At the ML-r2SCAN level, a neutral O vacancy in Ba35ZnO36 (space group Cm) (O-rich) shows a formation enthalpy of 5.19 eV.
According to ML-r2SCAN, the (100) surface of Zr2Bi (space group C2/m) has a vacuum work function of 3.81 eV.
At the ML-HSEsol level, Ga4SnSe8 (space group R3m) shows an electronic dielectric constant of 8.1.
At the ML-r²SCAN+rVV10 with HSE06 band edges level, Cmcm ScSi(001) on P3121 Te(10-10), fit 2 (remark: this method failed a lab check) shows a Schottky barrier Φ_n of 0.32 eV.
According to ML-r2SCAN, Sc as a dilute alloying solute in Sn (space group #141) has an E_sol relative to the pure solute element of -0.62 eV.
At the ML model of the study of a defect (r²SCAN+rVV10, against HSE06's band edges) level, an interstitial Se atom (Se_i) in ordered GaP0.75As0.25 (space group #215) (remark: further charges may be stable) shows a formation energy of the defect with the Fermi level at mid-gap, under growth conditions that favour it of 3.50 eV.
At the ML model of a dielectric-dependent hybrid with spin–orbit coupling level, the interface of β-AlIn0.25Ga0.75O3 with β-Al1.5In0.5O3 grown on β-Al0.5Ga1.5O3(010) (remark: this method failed a lab check) shows a ΔE_c (second layer relative to the first layer) of 0.17 eV.
According to ML-r²SCAN+rVV10, FrSbTe2 (space group C2/c) has a hole effective mass of 1.58 m0.
According to ML-r²SCAN+rVV10, tetragonal MoSi2(001) on top of tetragonal MoSi2(110), lattice match 3 (remark: this method failed a lab check) has an interface separation energy of 3.61 J/m^2.
According to an ML model of the study of adsorption in HSE06 (starting from r²SCAN's structures), the (130) surface of Hf5Ge2Al2 (space group Cmce) has an E_ads(H) from HSE06 of -1.27 eV.
At the ML-r²SCAN+rVV10 level, cubic CoAl(110) on top of rhombohedral InSe(0001) (remark: this method failed a lab check) shows an interface separation energy of 0.70 J/m^2.
At the ML-r²SCAN with HSE06 band edges level, the Na vacancy (VNa) in CsNa2SbO3 (space group #59) (under the most favorable growth conditions for the defect) (remark: further charges may be stable) shows a formation energy with the Fermi level at midgap of 0.51 eV.
At the ML-r²SCAN+rVV10 level, ZrPd8Ru7O32 (space group #15) shows a compression modulus of 221 GPa.
At the ML-r2SCAN level, amorphous Si94Ta5Mg1 oxynitride with 8% N (remark: a learned potential made the glass) shows a formation energy per atom of -2.72 eV/atom.
According to ML-r2SCAN, Mg2PbSnO6 (space group #16) has a compression modulus of 145 GPa.
According to ML-r2SCAN, Th2CuAl (space group #38) has a ħω_p of 3.30 eV.
According to ML-r²SCAN+rVV10, amorphous Nb48Ge30Si22 oxide (remark: a learned potential made the glass) has a formation energy per atom of -2.54 eV/atom.
According to ML-r2SCAN, amorphous Nb43Fe43Al10Ta4 oxide (remark: a learned potential made the glass) has an ε_s of 18.6.
At the ML-r²SCAN+U+rVV10 level, Rb2CrI6 (space group #186) shows a formation energy per atom of -0.98 eV/atom.
At the ML-r2SCAN level, Eu3Pd8B6 (space group #81) shows an estimated band gap of 0.00 eV.
At the ML-PBEsol+U level, PaK2O4 (space group #15) (remark: without LO-TO splitting) shows a maximum zone-center phonon frequency (no LO-TO splitting) of 751 cm^-1.
At the ML-r2SCAN level, In2AlAs3 (space group #20) (at a temperature of 300 K) shows a lattice contribution to thermal conductivity in the isotopically pure limit of 14.5 W/m·K.
At the ML-r2SCAN level, amorphous Ni45Te55 (remark: a learned potential made the glass) shows a dens. of 6.60 g/cm³.
According to ML-r2SCAN, the (111) surface of Sr3P2 (space group Ia-3) has a VBM depth below vacuum of 2.93 eV.
According to ML-HSE06, Pu substituting for Gd (PuGd) in AgGd3As2Se2 (space group #115) (remark: further charges may be stable) has a (0/-) level relative to the valence band maximum of 0.48 eV.
At the ML-r2SCAN level, a-Si21.1La11.4B3.2O64.2 (remark: a learned potential made the glass) shows an ε_s of 9.8.
At the ML-r²SCAN+rVV10 with HSE06 band edges level, Pb(111) on Li2O(110) (antifluorite structure) shows a Schottky barrier Φ_n of 3.69 eV.
According to ML-HSE06, CaSn3Te4 (space group #12) has an estimated band gap of 0.63 eV.
At the ML model of a learned potential level, amorphous As35Sb8Te25Se32 shows a dens. of 4.90 g/cm³.
According to ML-r2SCAN, GeHfF6 (space group #225) has a hole effective mass of 0.98 m0.
According to ML-r²SCAN+rVV10 with HSE06 band edges, monolayer h-BN/Ag(111) (remark: this method failed a lab check) has a Schottky barrier Φ_n of 2.67 eV.
At the ML-r2SCAN level, HfTiO4 (space group P21) shows a compression modulus of 206 GPa.